Read every value below as a machine-learned estimate of what the stated method would give, not as a calculation or measurement. Some random noise has been added.

The entry for one Li atom in an interstitial position at an interface site in the Mo3Si/Si(111) stack (remark: an idealized interface) records the surrogate r2SCAN segregation energy as -0.30 eV.
This section concerns Hf at an interstitial site where Y2Au meets Ge(001) (remark: an idealized interface), whose segregation energy (dopant energy at the best interface site minus that inside the semiconductor) in surrogate r2SCAN is -1.51 eV.
Note that the surrogate r2SCAN segregation energy (negative when the best interface site is more stable than a site inside the semiconductor) for the vanadium interstitial at the interface that Si(001) forms with amorphous Y0.8Al0.2O1.5 (remark: an idealized interface; a learned potential made the glass) is -0.1 eV.
Surrogate r2SCAN predicts the segregation energy (dopant energy at the best interface site minus that inside the semiconductor) for a single In atom replacing Ge at the Ge(111) face beneath a layer of Pt3Si (cementite type) (remark: an idealized interface) to be about -1.3 eV.
In the case of one N atom in an interstitial position at an interface site in the amorphous AlLaO3/Ge(001) stack (remark: an idealized interface; a learned potential made the glass), the segregation energy (energy change on moving the dopant from inside the semiconductor to its most stable interface site) from surrogate r2SCAN is -2.25 eV.
Going by surrogate r2SCAN, the interface segregation energy for the IrSi/Si(110) heterointerface hosting one vanadium atom in an interstitial position (remark: an idealized interface) should be about -1.6 eV.
Turning to the H_i defect at the interface of Ge(110) with an overlayer of YSi (remark: an idealized interface), the surrogate r2SCAN energy of segregation (dopant at the optimal interface site minus dopant in the semiconductor) amounts to -1.4 eV.
If surrogate r2SCAN is used for an interface between NiSi2 and SiGe(001) containing the Na interstitial (remark: an idealized interface), the resulting segregation energy (dopant energy at the best interface site minus that inside the semiconductor) is -0.9 eV.
The short answer is that the surrogate r2SCAN best-site segregation energy for the LaZn4/Si(001) interface with a single Ga atom replacing Si (remark: an idealized interface) is about -1.28 eV.
For a system consisting of Na on Si(110) with an extra O atom between lattice sites at the interface (remark: an idealized interface), the surrogate r2SCAN bulk-to-interface transfer energy (dopant energy at the best interface site minus that in the semiconductor) is -1.6 eV.
The predicted segregation energy (negative when the best interface site is more stable than a site inside the semiconductor) for the ScNiSi/Si(111) interface with a single N interstitial (remark: an idealized interface), using surrogate r2SCAN, is about -2.2 eV.
System: Co at an interstitial site in the interfacial region of Nb3Ge/Si(111) (remark: an idealized interface); functional: surrogate r2SCAN; segregation energy: about -2.09 eV.
If surrogate r2SCAN is used for B occupying one Si site placed at the BaSi (relaxed from COD 2311051)-on-Si(001) interface (remark: an idealized interface), the resulting dopant segregation energy (positive if the dopant prefers the semiconductor interior to every interface site) is about -0.88 eV.
The surrogate r2SCAN result for the segregation energy (energy change on moving the dopant from inside the semiconductor to its most stable interface site) of an extra vanadium atom between lattice sites at the buried interface of La (fcc)-covered SiGe(110) (remark: an idealized interface) is about -1.7 eV.
Result for the As-on-Si substitution located at the Si(111)/Ti3Ga boundary (remark: an idealized interface), surrogate r2SCAN level, segregation energy (minimum dopant energy over interface sites minus its energy within the semiconductor): -1.0 eV.
Surrogate r2SCAN predicts the interfacial segregation energy for Sn on Ge(111) with Al occupying one Ge site at the interface (remark: an idealized interface) to be -0.3 eV.
What does surrogate r2SCAN give for the bulk-to-interface transfer energy (dopant energy at the best interface site minus that in the semiconductor) of the amorphous Hf0.9Si0.1O1.45N0.36/SiGe(001) interface with Ga substituting for Si (remark: an idealized interface; a learned potential made the glass)? -0.1 eV.
What does surrogate r2SCAN give for the interface segregation energy (referenced to the dopant inside the semiconductor, negative if the best interface site attracts it) of the La5Si3 (relaxed from COD 1531377)/SiGe(001) heterointerface hosting an interstitial Au atom (remark: an idealized interface)? -3.8 eV.
